Estimated by a model fitted to DFT

crystal  space group  system  functional  remark  result
4H-SiC  -  Au_C-Sc_C complex  estimated HSE06  -  E_B (neutral) 1.42 eV
sapphire (Al2O3)  -  Fe occupying one Al site with the O interstitial as its nearest neighbour  estimated HSE06  shallow levels aren't counted  transition level above valence band (0/-1) 3.89 eV
zinc-blende SiGe  -  first-neighbour pair formed by a vacant Ge site and a single Zn atom replacing Si, an ordered alloy  ML-estimated HSE06  shallow levels aren't counted  transition level for 0/-1 relative to the VBM 0.25 eV
monoclinic HfO2  -  Ba_Hf-La_Hf complex  ML-predicted HSE06  -  binding energy, neutral complex from neutral partners 0.7 eV
AlAs  -  S(i), q = -2, zinc-blende  ML-r2SCAN  -  rate-limiting migration barrier 1.35 eV
Cu2O  -  Ga interstitial carrying total charge +1, cuprite  surrogate r2SCAN  -  rate-limiting migration barrier 0.58 eV
rutile TiO2  -  Mg_Ti-S_O complex  ML-estimated HSE06  shallow levels aren't counted  +4/+2 thermodynamic level (from VBM) 1.32 eV
Hf0.5Zr0.5O2 in hafnia's polar orthorhombic form, with Hf and Zr in alternate (001) planes  -  As on Hf's site next to Be on Hf's site  surrogate HSE06  -  reaction energy gain for As_Hf(+1) + Be_Hf(+1) → As_Hf–Be_Hf(+2) 0.65 eV
β-Ga2O3  -  interstitial F as a nearest neighbour of the C interstitial  ML-HSE06  shallow levels aren't counted  thermodynamic 0/-1 level above the valence band 3.71 eV
wurtzite AlN  -  complex of a Cr interstitial and a Li interstitial  surrogate HSE06  shallow levels aren't counted  ε(+4/+3) above the valence band maximum 0.17 eV
monoclinic ZrO2  -  nitrogen interstitial beside arsenic replacing an oxygen atom  estimated HSE06  shallow levels aren't counted  +7/+6 charge-state transition energy above the VBM 0.89 eV
diamond cubic Si  -  complex of an extra, interstitial Be atom and an extra, interstitial Si atom  estimated HSE06  shallow levels aren't counted  ε(+2/+1) above the valence band maximum 0.36 eV
wurtzite GaN  -  interstitial Cu atoms, q = +2  ML-predicted r2SCAN  -  migration barrier 0.78 eV
quartz-type GeO2  -  mobile interstitial N carrying total charge +1  ML-predicted r2SCAN  -  diffusion barrier 1.38 eV
bixbyite In2O3  -  Be_In substitution next to a molybdenum atom occupying an indium site  ML-HSE06  shallow levels aren't counted  transition level above valence band (+2/+1) 2.06 eV
CaF2  -  interstitial Sb atom in the +5 charge state, fluorite-type  ML-r2SCAN  -  migration enthalpy 3.02 eV
rhombohedral LaAlO3  -  first-neighbour pair formed by one Sc atom in place of a host La atom and As substituting for La  estimated HSE06  shallow levels aren't counted  energy of the +3/+2 transition above the valence band top 0.14 eV
wurtzite ZnO  P63mc  Ag on Zn's site next to Se on O's site  estimated HSE06  -  binding energy associated with Ag_Zn(+1) + Se_O(0) → Ag_Zn–Se_O(+1) 1.01 eV
h-BN  P63/mmc  C on the N sublattice directly beside substitutional Sc on the B site  surrogate HSE06  shallow levels aren't counted  +1/0 level relative to the VBM 0.81 eV
hafnon, HfSiO4  -  C on O's site next to Cu on Si's site  ML-estimated HSE06  -  binding energy of the +3 complex 6.11 eV
hexagonal La2O3  P-3m1  complex of a Re_La substitution and a Zr atom occupying a La site  ML-estimated HSE06  shallow levels aren't counted  +3/+2 level relative to the VBM 3.14 eV
ZnTe  F-43m  Mg_Zn + V_Zn complex in charge state -2, zinc-blende  estimated HSE06  -  kinetic barrier to long-range diffusion 1.3 eV